formula, space group, case, method, result
Mg₃TiAl₂AgRu₈, Pmm2, (010) surface plane, ML-r²SCAN, Cl adsorption energy (r2SCAN) -1.85 eV
Bi₄Y₂S₉, C2/c, (100) surface plane, an ML model of the study of adsorption in HSE06+D4 (starting from r2SCAN+rVV10's structures), energy of adsorption of CO from the D4-corrected HSE06 hybrid functional -0.29 eV